Machine-learning estimates for possibly hypothetical materials (not calculations)

At the ML-r2SCAN+rVV10 with HSE06 band edges level, monolayer ZrS3 on NbSe2 (remark: this method failed a lab check) shows an electron injection barrier of 1.06 eV. At the ML-r2SCAN+rVV10 level, Sc$_{2}$ZnIn$_{2}$CoAgPd (P4/nmm) shows a predicted E$_{gap}$ of 0.00 eV. At the ML-r2SCAN+rVV10 level, DyCdCl3O (P4mm) shows a bulk modulus K of 51.1 GPa. According to ML-r²SCAN, a MoB$_{2}$P$_{2}$(11$\bar{2}$3) slab (P$\bar{6}$m2) has a surface energy of 1.93 J/m².